## non-crystalline P42C29O29 (at.%, ρ = 1.558 g/cm³)
ML-r2SCAN+rVV10 results
remark: a learned potential made the glass
modulus of elasticity: 44.7 GPa

## amorphous La63Zn37 oxide
ML-r2SCAN+rVV10 results
remark: a learned potential made the glass
modulus of elasticity: 78 GPa

## amorphous C76Ga24 oxide
ML-r2SCAN+rVV10 results
remark: a learned potential made the glass
modulus of elasticity: 42.0 GPa

## non-crystalline Al2O3–B2O3–SiO2 (50 mol% Al2O3, 25.4 mol% B2O3, 24.6 mol% SiO2)
ML-r2SCAN+rVV10 results
remark: a learned potential made the glass
modulus of elasticity: 99 GPa

## non-crystalline WO3–Nb2O5–SiO2 (53.6 mol% WO3, 19 mol% Nb2O5, 27.4 mol% SiO2)
ML-r2SCAN+rVV10 results
remark: a learned potential made the glass
modulus of elasticity: 42.5 GPa

## amorphous Hf34Al33Zr18Si15 oxide
ML-r2SCAN+rVV10 results
remark: a learned potential made the glass
modulus of elasticity: 133 GPa

## non-crystalline Al2O3–Nb2O5–HfO2 (42.6 mol% Al2O3, 31.3 mol% Nb2O5, 26.1 mol% HfO2)
ML-r2SCAN+rVV10 results
remark: a learned potential made the glass
modulus of elasticity: 120 GPa

## non-crystalline La25Sb31Se44 (at.%)
ML-r2SCAN+rVV10 results
remark: a learned potential made the glass
modulus of elasticity: 36.8 GPa